Q: What does ML-r2SCAN meta-GGA give for MgY on ZnTe(001)?
A: The interface energy E_int is -1.26 J/m^2.